1. Br6Cu2Re [P2_1/c]: ML-r2SCAN meta-GGA vibrational Helmholtz energy A_vib at 100 K 13.6 meV per atom
2. HgBe4Se5 [P4/mbm]: ML-r2SCAN+rVV10 vibrational Helmholtz energy A_vib at 100 K 46.5 meV per atom
3. C4K2N4Ni [Pna2_1]: ML-r2SCAN meta-GGA vibrational Helmholtz energy A_vib at 100 K 85.7 meV per atom
4. Ga3Fe16Mo3 [C2/m]: ML-r2SCAN meta-GGA vibrational Helmholtz energy A_vib at 100 K 34.9 meV per atom
5. HgI6Sr2 [P2_1/c]: ML-r2SCAN+rVV10 vibrational Helmholtz energy A_vib at 100 K -0.9 meV per atom
6. PrMn2Ge2 [I4/mmm]: ML-r2SCAN meta-GGA vibrational Helmholtz energy A_vib at 100 K 25.2 meV per atom
7. Cd3Ga6Li2RaSe11 [C2/m]: ML-r2SCAN meta-GGA vibrational Helmholtz energy A_vib at 100 K 20.1 meV per atom
8. Cd2HfMn4O16Sr4 [P-1]: ML-r2SCAN+U vibrational Helmholtz energy A_vib at 100 K 59.0 meV per atom
9. Cs2IrNaO4Rb [P-1]: ML-r2SCAN meta-GGA vibrational Helmholtz energy A_vib at 100 K 34.7 meV per atom
10. potassium hexafluorostannate(IV) [P-3m1]: ML-r2SCAN meta-GGA vibrational Helmholtz energy A_vib at 100 K 39.4 meV per atom
11. AgMgPS4 [P1]: ML-r2SCAN+rVV10 vibrational Helmholtz energy A_vib at 100 K 41.2 meV per atom
12. Cl5Sn2Tl [P2_1/c]: ML-r2SCAN+rVV10 vibrational Helmholtz energy A_vib at 100 K 10.2 meV per atom
13. Mn2Se4V [P-1]: ML-r2SCAN meta-GGA vibrational Helmholtz energy A_vib at 100 K 24.3 meV per atom
14. Bi2NaO6Ta [P2_1/m]: ML-r2SCAN meta-GGA vibrational Helmholtz energy A_vib at 100 K 50.9 meV per atom
15. Co2Ge2Ti [I4/mmm]: ML-r2SCAN meta-GGA vibrational Helmholtz energy A_vib at 100 K 34.6 meV per atom
16. Ag2Se2SnTe [P-1]: ML-r2SCAN+rVV10 vibrational Helmholtz energy A_vib at 100 K 8.7 meV per atom
17. S12TeY6 [R-3]: ML-r2SCAN meta-GGA vibrational Helmholtz energy A_vib at 100 K 32.4 meV per atom
18. Sm(CO3)(OH) [P212121]: ML-r2SCAN meta-GGA vibrational Helmholtz energy A_vib at 100 K 125.0 meV per atom
19. InN5Sc2Y2 [P-1]: ML-r2SCAN meta-GGA vibrational Helmholtz energy A_vib at 100 K 59.2 meV per atom
20. YScI12Cl3 [Cc]: ML-r2SCAN+rVV10 vibrational Helmholtz energy A_vib at 100 K 5.1 meV per atom
21. Be7Cl17RbSr [P-1]: ML-r2SCAN+rVV10 vibrational Helmholtz energy A_vib at 100 K 44.8 meV per atom
22. LiMg2P7Si2 [P6_3/mmc]: ML-r2SCAN+rVV10 vibrational Helmholtz energy A_vib at 100 K 49.9 meV per atom
23. ordered Ca0.5Ba0.5PdO3 [C2/c]: ML-r2SCAN+U vibrational Helmholtz energy A_vib at 100 K 61.4 meV per atom
24. CaH6Mo4O16 [P-1]: ML-r2SCAN+rVV10 vibrational Helmholtz energy A_vib at 100 K 123.5 meV per atom